Machine-learning estimates, not calculations

At the surrogate r2SCAN level, F migration by the vacancy mechanism in BeO (P63mc) (wurtzite, on O's site, paired with a vacancy of O, charge -1) shows a migration barrier of 5.18 eV.
At the ML-r2SCAN level, Li migration by the vacancy mechanism in In2O3 (Ia-3) (bixbyite, on In's site, paired with a vacancy of In, charge -5) shows a migration barrier of 1.62 eV.
According to ML-predicted HSE06, interstitial P diffusion in ZnTe (F-43m) (zinc-blende, +3 charge state) has a migration barrier of 1.28 eV.
According to ML-predicted HSE06, Mn migration by the interstitial mechanism in ZrO2 (P42/nmc) (tetragonal, charge +2) has a migration barrier of 2.06 eV.
At the estimated r2SCAN level, diffusion of O-site As via O vacancies in Al2O3 (C2/m) (θ-phase, -1 charge state) shows a migration barrier of 4.12 eV.
At the estimated HSE06 level, interstitial Y diffusion in InP (F-43m) (zinc-blende, +1 charge state) shows a migration barrier of 1.25 eV.
At the ML-estimated HSE06 level, interstitial Mo diffusion in GeO2 (P42/mnm) (rutile, +3 charge state) shows a migration barrier of 2.08 eV.
According to surrogate HSE06, interstitial Bi diffusion in BN (P63/mmc) (hexagonal, +3 charge state) has a migration barrier of 0.98 eV.
According to estimated HSE06, diffusion of Zn-site Zr via Zn vacancies in ZnO (P63mc) (wurtzite, neutral) has a migration barrier of 1.54 eV.
At the surrogate r2SCAN level, interstitial Pd diffusion in HfO2 (Pca21) (polar orthorhombic, +2 charge state) shows a migration barrier of 2.23 eV.
According to surrogate r2SCAN, interstitial Y diffusion in BAs (F-43m) (zinc-blende, +1 charge state) has a migration barrier of 2.22 eV.
At the estimated HSE06 level, interstitial Ge diffusion in WSe2 (P63/mmc) (bulk 2H, neutral) shows a migration barrier of 1 eV.